Estimated by a model fitted to DFT

Within ML-estimated HSE06, a single Al vacancy in the first coordination shell of the Al monovacancy in alpha-Al2O3 is found to have a binding energy (positive if they attract) (v_Al(-1) + v_Al(-1) → v_Al–v_Al(-2)) of 1.07 eV. Substitutional Cu on the Mo site with O on the S sublattice as its nearest neighbour in 2H-MoS2 was studied in surrogate HSE06, where its pair binding energy for a Fermi level at the conduction band's bottom equals 0.18 eV.